Surrogate-model predictions

NbTe2(10-1) [C2/m]/Ca2Ge(001) [Pnma] interface | ML-predicted r2SCAN+rVV10 (remark: this method failed a lab check: work of separation) | work of separation: 0.89 J/m²
YSi(001) [Cmcm]/FeCo(110) [Pm-3m] interface | ML-predicted r2SCAN+rVV10 | work of separation: 2.81 J/m²
Ta2AlC(0001) [P63/mmc]/CuGaS2(101) [I-42d] interface | ML-predicted r2SCAN+rVV10 (remark: this method failed a lab check: work of separation) | work of separation: 2.88 J/m²
Ho(10-10) [P63/mmc]/Cr2AlC(0001) [P63/mmc] interface | ML-predicted r2SCAN+rVV10 | work of separation: 3.68 J/m²
Ga2Te5(121) [I4/m]/Cu2CdGeSe4(001) [I-42m] interface | ML-predicted r2SCAN+rVV10 | work of separation: 0.37 J/m²
PbF2(110) [Fm-3m]/Cu2WS4(001) [I-42m] interface | ML-predicted r2SCAN+rVV10 | work of separation: 0.24 J/m²
LaSe(100) [Fm-3m]/IrO2(100) [P42/mnm] interface | ML-predicted r2SCAN+rVV10 | work of separation: 3.44 J/m²
SrMg(110) [Pm-3m]/Ba2ZnAs2(110) [Ibam] interface | ML-predicted r2SCAN+rVV10 (remark: this method failed a lab check: work of separation) | work of separation: 0.78 J/m²
Sb2TeSe2(0001) [R3m]/RbYS2(0001) [R-3m] interface | ML-predicted r2SCAN+rVV10 | work of separation: 0.26 J/m²
R-3 CaSnO3(0001) on P-4m2 Ga2AsP(100) [zincblende (110)] | ML-predicted r2SCAN+rVV10 | work of separation: 0.41 J/m²
In(101) [I4/mmm]/KErTe2(10-11) [R-3m] interface | ML-predicted r2SCAN+rVV10 (remark: this method failed a lab check: work of separation) | work of separation: 0.38 J/m²
Al(111) on BiOCl(001) (matlockite structure) | ML-predicted r2SCAN+rVV10 (remark: this method failed a lab check: a work of adhesion's change between two substrates) | work of separation: 0.32 J/m²